{"compound": "tetragonal PuRu7O16", "space_group": "P4_222", "method": "ML-r2SCAN meta-GGA", "average linear thermal expansion coefficient at 300 K [10⁻⁶/K]": 4.6}